Output of a DFT surrogate for known or invented materials (not calculations):

ML-r2SCAN+rVV10 run on ZrC (100) contact to single-layer PdS2 finished: work of adhesion W_adh for rigid separation = 0.81 J m⁻²
ML-r2SCAN+rVV10 run on monolayer InSe on Mo(111) finished: work of adhesion W_adh for rigid separation = 4.24 J m⁻²
ML-r2SCAN+rVV10 run on PdBi2 contact to single-layer GeSe finished: work of adhesion W_adh for rigid separation = 0.45 J m⁻²
ML-r2SCAN+rVV10 run on monolayer GaTe on Sb(01-12) finished: work of adhesion W_adh for rigid separation = 0.29 J m⁻²
ML-r2SCAN+rVV10 run on Ag (100) contact to single-layer α-In2Se3 (tetrahedral In down) finished: work of adhesion W_adh for rigid separation = 0.56 J m⁻²
ML-r2SCAN+rVV10 run on Au (100) contact to single-layer PtS2 finished: work of adhesion W_adh for rigid separation = 0.85 J m⁻²
ML-r2SCAN+rVV10 run on Sn (101) contact to single-layer PtTe2 finished: work of adhesion W_adh for rigid separation = 0.53 J m⁻²
ML-r2SCAN+rVV10 run on Os (0001) contact to single-layer WS2 finished: work of adhesion W_adh for rigid separation = 1.35 J m⁻²
ML-r2SCAN+rVV10 run on Pt (111) contact to single-layer PdS2 finished: work of adhesion W_adh for rigid separation = 1.49 J m⁻²
ML-r2SCAN+rVV10 run on monolayer MoSSe (Se side down) on Ta2Se finished: work of adhesion W_adh for rigid separation = 0.34 J m⁻²
ML-r2SCAN+rVV10 run on Cd (0001) contact to single-layer BiOCl finished: work of adhesion W_adh for rigid separation = 0.31 J m⁻²
ML-r2SCAN+rVV10 run on Zn (0001) contact to single-layer BiOI finished: work of adhesion W_adh for rigid separation = 0.32 J m⁻²
ML-r2SCAN+rVV10 run on Cu (111) contact to single-layer ZrSe2 finished: work of adhesion W_adh for rigid separation = 1.04 J m⁻²
ML-r2SCAN+rVV10 run on monolayer PbI2 on Cd(10-10) finished: work of adhesion W_adh for rigid separation = 0.25 J m⁻²
ML-r2SCAN+rVV10 run on monolayer MoSe2 on ZrC(100) finished: work of adhesion W_adh for rigid separation = 0.56 J m⁻²
ML-r2SCAN+rVV10 run on monolayer GaS on VN(100) finished: work of adhesion W_adh for rigid separation = 0.49 J m⁻²